Surrogate-model predictions for real and hypothetical materials.

Q: What does ML-DFT (PBEsol) give for CuRh [R-3m]?
A: The resistivity at 300 K is 7 μΩ cm.

Task: estimate the ML-r2SCAN meta-GGA result for Ti4Se3 [R-3m, #166].
Answer: resistivity at 300 K 95 μΩ cm

Q: What does ML-DFT (PBEsol) give for Fe2ScB2 [Cmmm]?
A: The resistivity at 300 K is 22 μΩ cm.

Q: What does ML-DFT (PBEsol) give for HfSr2O [Cmmm]?
A: The resistivity at 300 K is 23 μΩ cm.

Q: What does ML-r2SCAN meta-GGA give for Hf2TiN [Immm]?
A: The resistivity at 300 K is 27 μΩ cm.

Q: What does ML-PBEsol + spin-orbit coupling give for Ag4Te3Au2 [P4/ncc]?
A: The resistivity at 300 K is 66 μΩ cm.

Q: What does ML-r2SCAN meta-GGA give for Dy3Ga2As3 [P-62m]?
A: The resistivity at 300 K is 42 μΩ cm.

Q: What does ML-r2SCAN meta-GGA give for RbZn11 [I41/amd]?
A: The resistivity at 300 K is 21 μΩ cm.